| Compound | Space group | Case | Theory | Remark | (0/-1) level relative to the valence band maximum [eV] |
|---|---|---|---|---|---|
| As<sub>2</sub>TeSe<sub>2</sub> | R3m | vacant As site | ML-HSE | further charges may be stable | 0.04 |
| monoclinic MgO6Sr2U | P21/c | Nb at the U position (Nb_{U}) | ML-r2SCAN with HSE06 band edges | further charges may be stable | 1.11 |
| Ag<sub>2</sub>ScBO<sub>4</sub> | I-4 | vacant Ag site | ML-r2SCAN with HSE06 band edges | further charges may be stable | 0.93 |
| SrTaF<sub>7</sub> | P2<sub>1</sub>/m | Sr-site Li | ML-r2SCAN with HSE06 band edges | further charges may be stable | 2.35 |
| ordered In<sub>0.5</sub>Ga<sub>0.5</sub>P | R3m | In-site Li | ML-r2SCAN with HSE06 band edges | further charges may be stable | 0.13 |
| ZnP<sub>2</sub> | P2<sub>1</sub>/c | P-site Si | ML-DD-RSH-CAM | further charges may be stable | 0.92 |
| CdAlSbTe | R3m | Sb vacancy | ML-r2SCAN+rVV10 with HSE06 band edges | further charges may be stable | 0.68 |
| BaIn2Se4 | Fddd | In on Ba's site | ML-r2SCAN+rVV10 with HSE06 band edges | further charges may be stable | 1.29 |